A fitted model's guesses for known or invented materials (not calculations).

Compound; Symmetry; System; Theory; Remark; Result
manganese titanate; I4/mcm, tetragonal; Na replacing Mn; an ML model of the study of a defect (r²SCAN, against HSE06's band edges); further charges may be stable; defect's formation energy in mid-gap, under the growth that favours it 0.20 eV
InP; P63mc; Sb on P's site, in the growth that favours it most; ML-r²SCAN+rVV10 with HSE06 band edges; further charges may be stable; formation energy with Fermi level in mid gap 0.32 eV
strontium bismuth tantalate; Cmc21, orthorhombic; W replacing Ta, Δμ at the growth limit of lowest defect ΔHf; ML-r²SCAN with HSE06 band edges; further charges may be stable; formation energy with Fermi level in mid gap -0.15 eV
Rb2La4C6N16O9; P21; F on O's site, in the growth that favours it most; ML-r²SCAN with HSE06 band edges; further charges may be stable; formation energy with Fermi level in mid gap 1.80 eV
TbAs3S6; P21/m, monoclinic; interstitial H atom; an ML model of the study of a defect (r²SCAN+rVV10, against HSE06's band edges); further charges may be stable; defect's formation energy in mid-gap, under the growth that favours it 0.92 eV
Zr3Sn2S8; Pc; S vacancy, in the growth that favours it most; ML-r²SCAN+rVV10 with HSE06 band edges; further charges may be stable; formation energy with Fermi level in mid gap 1.32 eV
yttrium(III) selenide; Fddd, orthorhombic; As replacing Se, Δμ at the growth limit of lowest defect ΔHf; ML-r²SCAN+rVV10 with HSE06 band edges; further charges may be stable; formation energy with Fermi level in mid gap 1.34 eV
Sr8Tm9N2O12F13; P2, monoclinic; S replacing F, Δμ at the growth limit of lowest defect ΔHf; ML-r²SCAN with HSE06 band edges; further charges may be stable; formation energy with Fermi level in mid gap 1.42 eV
Sc6TeO12; R-3, rhombohedral; Te antisite on the Sc site, Δμ at the growth limit of lowest defect ΔHf; ML-r²SCAN with HSE06 band edges; further charges may be stable; formation energy with Fermi level in mid gap 0.68 eV
Ti2RhIrAs2; Pm, monoclinic; C replacing As, Δμ at the growth limit of lowest defect ΔHf; ML-r²SCAN with HSE06 band edges; further charges may be stable; formation energy with Fermi level in mid gap 4.46 eV
2H ε-gallium selenide; -; interstitial H atom, Δμ at the growth limit of lowest defect ΔHf; ML-r²SCAN+rVV10 with HSE06 band edges; further charges may be stable; formation energy with Fermi level in mid gap 1.81 eV
zircon-type lutetium arsenate; -; Cu replacing O, Δμ at the growth limit of lowest defect ΔHf; ML-r²SCAN with HSE06 band edges; further charges may be stable; formation energy with Fermi level in mid gap 2.88 eV
Ni2O2(SeO3); Aem2, orthorhombic; Al replacing Ni, Δμ at the growth limit of lowest defect ΔHf; ML-r²SCAN+rVV10 with HSE06 band edges; further charges may be stable; formation energy with Fermi level in mid gap 1.32 eV
ScBS3; P6322, hexagonal; At replacing S, Δμ at the growth limit of lowest defect ΔHf; ML-r²SCAN with HSE06 band edges; further charges may be stable; formation energy with Fermi level in mid gap 1.66 eV
antimony trisulfide; Pnma, orthorhombic; C replacing Sb, Δμ at the growth limit of lowest defect ΔHf; ML-r²SCAN+rVV10 with HSE06 band edges; further charges may be stable; formation energy with Fermi level in mid gap 2.16 eV
BaZn(CO3)2; R-3c, rhombohedral; interstitial Zn, Δμ at the growth limit of lowest defect ΔHf; ML-r²SCAN with HSE06 band edges; further charges may be stable; formation energy with Fermi level in mid gap 3.17 eV